Estimates, from a fitted model

ML-estimated unit-cell parameter c [Å]
Sr2EuAs2 [P-3m1, no. 164]: 8.92
CdCuI4 [I4/mcm]: 10.74
SnAgLa [P-62m, no. 189]: 6.45
Ni3Ca2P [R-3m, no. 166]: 11.57
CdCaAsF [P4/nmm, no. 129]: 9.46
SmGe2Co3 [P6/mmm]: 4.418
Ta0.24Mo0.76B2 [P6/mmm, no. 191]: 4.792
FeKAsO4 [R-3, no. 148]: 13.74
FeNb2B2 [P4/mbm, no. 127]: 3.056
SnNiS2 [P63/mmc, no. 194]: 9.57
NiHgNd [P-62m, no. 189]: 3.353
Te2Ir0.24Rh0.76 [P-3m1]: 6.03
Rb2.4Cs0.6TlF6 [I4/mmm, no. 139]: 12.06
Co7LaY [P63/mmc, no. 194]: 13.64
Ca0.96TiZn0.04O3 [R-3, no. 148]: 11.32
Mg4Ga2Te2S5 [P4/mbm]: 9.18
Sn21H14V16N20 [R32, no. 155]: 15.21
Pb3Nb2Ca5O16 [P-3m1, no. 164]: 10.76
NaAsBr6 [R-3, no. 148]: 19.09
AgCdCeAs2 [P-3m1, no. 164]: 7.50
In2Co3Cu9As7 [P-6]: 4.729
La2Ni5C2.85Ir0.15 [P4/mbm]: 5.74
AlBa3K3As4 [P63mc, no. 186]: 8.65
TbEr(PO4)2 [I41/amd]: 6.55